Surrogate-model predictions

ML-predicted r2SCAN+rVV10 predicts that a cubic HoHg(110)/HfO2(210) (Pca21) junction (remark: this method failed a lab check: work of separation) has an interface separation energy of 2 J/m^2.
ML-predicted r2SCAN+rVV10 gives a hexagonal Cr2AlC(0001)/cubic FeCo(110) junction an interface separation energy of 5.6 J/m^2.
ML-predicted r2SCAN+rVV10 gives Pnma Ca3SiO(110) on Pnma SrZnO2(001) an interface separation energy of 1.5 J/m^2.
ML-predicted r2SCAN+rVV10 predicts that P63/mmc Mg(10-11) on Ibam Ti6Ge5(010) has an interface separation energy of 1.8 J/m^2.